Estimates, from a fitted model

Columns: ML-estimated enthalpy of formation from the elements [eV/atom]; ML-estimated melting point [kelvin]; ML-estimated thermal conductivity λ [W/mK]; ML-estimated atomic volume [Å³]; ML-estimated coefficient of thermal expansion [10⁻⁶/K]
ReH4NbO4 -1.38 858 3.45 10.0 15
FeGeW2 -0.01 1846 13.0 14.0 8
Sm4Sn5O16 -2.81 2190 3.61 13.0 7.7
Ir3As -0.13 1845 13.4 14.4 8
Co3S2Sc2 -1.04 1586 4.17 14.6 12
MnP4Se8 -0.27 819 3.35 24 14
DyBO -2.31 2449 18.2 12.4 9
K5SmF8 -3.41 1159 1.74 18.8 29
Cs2LiFeCl6 -1.85 761 0.98 27 31
Ni2CoGe (space group Pm-3m, #221) -0.23 1307 20.3 11.3 14
Na3LiFeAs3F22 -2.54 603 1.88 13.5 24
FeIn6 -0.02 638 9.9 24 18
Gd0.98La0.02CoO2.968 (space group Pnma, #62) -2.60 2041 4.80 10.6 10
Li2SnGe3O9 (space group P6_3/m, #176) -2.06 1481 4.38 12.0 8
RhOF -1.30 1410 11.1 11.0 9
TeO4 -0.46 661 11.5 13.4 17